Within ML-DFT-r2SCAN, amorphous Ti₁₉.₂Sc₈.₃Al₈.₇O₆₃.₈ (remark: a learned potential made the glass) is found to have a predicted band gap including tail states of 3.04 eV.
amorphous La0.6Al0.4O1.09N0.27 on Si was studied in ML-r2SCAN with hybrid band edges (remark: a learned potential made the glass; this method failed a lab check), where its conduction band discontinuity (barrier for electrons) equals 1.45 eV.